{"compound": "(V,Nb)Ox-inserted amorphous SiO2/HfO2 (inserted cations: 50% V, 50% Nb)", "method": "ML-r2SCAN meta-GGA", "remark": "a learned potential made the glass; this method failed a lab check; the HfO2 is largely crystalline", "ΔVT [V]": -0.266}
{"compound": "(Yb,Mo)Ox-inserted amorphous SiO2/HfO2 (inserted cations: 75% Yb, 25% Mo)", "method": "ML-r2SCAN meta-GGA", "remark": "a learned potential made the glass; this method failed a lab check; the HfO2 is largely crystalline", "ΔVT [V]": -0.145}
{"compound": "amorphous SiO2/HfO2 with an oxide layer of 75% P and 25% Rb", "method": "ML-r2SCAN meta-GGA", "remark": "a learned potential made the glass; this method failed a lab check; the HfO2 is largely crystalline", "ΔVT [V]": -0.977}
{"compound": "amorphous SiO2/HfO2 with an oxide layer of 75% Al and 25% Po", "method": "ML-r2SCAN meta-GGA", "remark": "a learned potential made the glass; this method failed a lab check; the HfO2 is largely crystalline", "ΔVT [V]": -0.397}
{"compound": "(Gd,Ho)Ox-inserted amorphous SiO2/HfO2 (inserted cations: 50% Gd, 50% Ho)", "method": "ML-r2SCAN meta-GGA", "remark": "a learned potential made the glass; this method failed a lab check; the HfO2 is largely crystalline", "ΔVT [V]": -0.389}
{"compound": "amorphous SiO2/HfO2 with an oxide layer of 50% Ag and 50% Th", "method": "ML-r2SCAN meta-GGA", "remark": "a learned potential made the glass; this method failed a lab check; the HfO2 is largely crystalline", "ΔVT [V]": -0.761}
{"compound": "(Sn,W)Ox-inserted amorphous SiO2/HfO2 (inserted cations: 75% Sn, 25% W)", "method": "ML-r2SCAN meta-GGA", "remark": "a learned potential made the glass; this method failed a lab check; the HfO2 is largely crystalline", "ΔVT [V]": -0.129}
{"compound": "(Ga,Yb)Ox-inserted amorphous SiO2/HfO2 (inserted cations: 50% Ga, 50% Yb)", "method": "ML-r2SCAN meta-GGA", "remark": "a learned potential made the glass; this method failed a lab check; the HfO2 is largely crystalline", "ΔVT [V]": -0.069}
{"compound": "amorphous SiO2/HfO2 with an oxide layer of 75% Rb and 25% Sm", "method": "ML-r2SCAN meta-GGA", "remark": "a learned potential made the glass; this method failed a lab check; the HfO2 is largely crystalline", "ΔVT [V]": -1.745}
{"compound": "(Ba,Sn)Ox-inserted amorphous SiO2/HfO2 (inserted cations: 75% Ba, 25% Sn)", "method": "ML-r2SCAN meta-GGA", "remark": "a learned potential made the glass; this method failed a lab check; the HfO2 is largely crystalline", "ΔVT [V]": -1.099}
{"compound": "amorphous SiO2/HfO2 with an oxide layer of 50% C and 50% V", "method": "ML-r2SCAN meta-GGA", "remark": "a learned potential made the glass; this method failed a lab check; the HfO2 is largely crystalline", "ΔVT [V]": -0.357}
{"compound": "amorphous SiO2/HfO2 with a mixed-oxide dipole layer (50% Eu, 50% La, 3.6×10¹⁴ cations/cm²)", "method": "ML-r2SCAN meta-GGA", "remark": "a learned potential made the glass; this method failed a lab check; the HfO2 is largely crystalline", "ΔVT [V]": -0.547}